These calculated values have been blurred a little, so none is exact.

In the approximate HSE06 hybrid DFT description of the (H_i + Mo_W) complex in 2H-tungsten(IV) selenide (P6_3/mmc), the binding energy (positive if they attract) (between neutral defects) is about 0.42 eV.
The binding energy (positive if they attract) (between neutral defects) obtained with approximate HSE06 hybrid DFT for Ga on Zn's site next to a vacancy of In in InGaZnO4 (P2/m, an ordered alloy) (remark: Ga_Zn–v_In(0) can rearrange into a lower defect; Ga_Zn–v_In can rearrange into a lower defect; the host may rearrange around v_In(0)) is 2.11 eV.
Approximate HSE06 hybrid DFT binding energy (positive if they attract) (between neutral defects) for the (Zn_Ga + Te_As) complex in CuAu-type GaInAs2 (ordered alloy): 0.85 eV.
With the approximate HSE06 hybrid DFT functional, the binding energy (positive if they attract) (between neutral defects) for Sr on Hf's site next to a vacancy of O in HfZrO4 (Pc, an ordered alloy) works out to 6.79 eV.
